Values estimated by a neural network for real and hypothetical materials (not simulated directly).

At the ML-DFT (r2SCAN) level, orthorhombic CuSn₂Te₂Ir (Fddd) (remark: without LO-TO splitting) shows an ω_max(Γ) of 206 cm-1.
According to ML-DFT (r2SCAN), tetragonal MgAlSb₂Pt₉ (I4/mmm) has a Drude plasma frequency of 3.61 eV.
At the ML-DFT (r2SCAN) level, Na6ZnCl8 (Fm-3m) shows an ε∞ (r2SCAN) of 2.46.
At the ML-r2SCAN+rVV10 level, aluminum hafnium titanium scandium oxide glass (Al₀.₄₆Hf₀.₂₅Ti₀.₁₉Sc₀.₁O₁.₇₂) (remark: a learned potential made the glass) shows a mass density ρm of 5.30 g/cm3.